Surrogate-model predictions

alpha-Al2O3 [R-3c], Li on Al's site next to Si on Al's site | surrogate HSE06 | stabilization energy of the pair in Li_Al(-1) + Si_Al(+1) → Li_Al–Si_Al(0) 0.79 eV
monoclinic HfO2 [P21/c], one Si atom in place of a host O atom next to the In_Hf substitutional defect | ML-estimated HSE06 | binding energy of the +3 complex 1.78 eV
β-SiC, B_Si-Ga_C complex | surrogate HSE06 | binding energy at E_F = mid-gap 1.68 eV
alpha-quartz SiO2, vacancy of O next to interstitial Cu | ML-predicted HSE06 | binding energy, neutral complex from neutral partners 1.78 eV
molybdenite (MoS2) [P63/mmc], substitutional Sc on the Mo sublattice next to Ti replacing a Mo atom | ML-HSE06 | fixed-charge binding energy for Sc_Mo(-1) + Ti_Mo(-1) → Sc_Mo–Ti_Mo(-2) -0.11 eV
diamond cubic Si [Fd-3m], Si interstitial beside Ag on the Si site | ML-estimated HSE06 | binding energy (positive if they attract) (Fermi level at the conduction band's bottom) 2.77 eV